Estimated by a model fitted to DFT

## Cu3Au(111) on Mo-ended SrMoO3(001) (cubic perovskite structure)
ML-predicted r²SCAN+rVV10 results
remark: this method has passed no lab check, and failed one on pairs that react
separation work: 1.63 J/m^2

## NaHF2 (01-12) covered by InBi (001)
ML-predicted r²SCAN+rVV10 results
remark: this method failed a lab check: work of separation
ideal work of separation (W_sep): 0.21 J/m^2